Estimates, from a fitted model

Columns: ML-estimated band gap [eV]; ML-estimated thermal conductivity [W/(m K)]; ML-estimated volume per atom [Å^3]
Gd0.65Sc1.35Se3 = 1.14 1.3 24
Ba0.5Cu1.42S0.3O0.78 (No. 224) = 1.77 1.1 16.4
Rb2Pd0.9Pt0.1C2 = 2.55 2.0 26
In0.94Ga0.06As = 0.46 11 28
Sr2GeTe4 = 0.93 0.75 34
K2Zn0.37Cd2.63Te4 = 2.12 0.55 34
CsAsSe6 = 1.74 0.56 31
Rb3Tb2I9 = 3.35 0.44 44
R-3m NaScS0.54O1.46 = 4.41 5.2 13.9
Ca0.3Zn0.7O (No. 225) = 3.96 3.8 11.7
Rb3Tl3Ti3Sn2O11 = 2.92 1.1 19.3
NaYSe0.01Si0.99O4 (No. 33) = 6.36 2.5 12.8
P21/c VCrSe2 = 0.83 2.6 17.8
Al0.34Tm0.1216Ga1.3984In0.14O3 = 5.01 4.1 10.7
Yb2TeW4O13 = 1.71 2.8 14.1
Yb0.3Lu0.7VO4 = 3.61 5.0 12.9